formula & space group & method & predicted band gap [eV] \\
\hline
orthorhombic C$_{28}$H$_{36}$Cl$_{2}$O$_{4}$Te$_{2}$ & Fdd2 & ML-r²SCAN+rVV10 & 2.09 \\